# Values estimated by a neural network

Calculations on a (01-18)-oriented rhombohedral CaAg2(HfO3)2 surface (R-3, rhombohedral) (from the bulk band edges) with ML-DFT (r2SCAN) yield an ionization potential (IP) of 5.50 eV.
With ML-DFT (r2SCAN), we obtain for a (021)-oriented orthorhombic VNb5 surface (Cmmm, orthorhombic) a surface energy γ of 2.47 J/m2.
Calculations on a (010)-oriented orthorhombic TbZrSb surface (C2221, orthorhombic) with ML-DFT (r2SCAN) yield a vacuum work function of 2.71 eV.
Calculations on amorphous N56Ta29Si9Zr6 oxide with ML-r²SCAN with HSE06's shift (remark: a learned potential made the glass; this method failed a lab check) yield a predicted Tauc band gap of 4.22 eV.